Estimates for ideal, clean interfaces

Crystal; Method; Remark; Work of separation [J/m²]
Pm-3n Nb3Au(110)/P4mm PbTiO3(100) interface; ML-predicted r2SCAN+rVV10; this method failed a lab check: work of separation; 2.7
Pm-3n Mo3Ga(110)/P-6m2 NbN(10-10) interface; ML-predicted r2SCAN+rVV10; -; 3.5
C2/m Ni3Sn4(001)/P4/mbm V3B2(110) interface; ML-predicted r2SCAN+rVV10; -; 3.7
Mg(0001)/NaCl(110) (rock salt structure); ML-predicted r2SCAN+rVV10; this method failed a lab check: a work of adhesion's change between two substrates; 0.3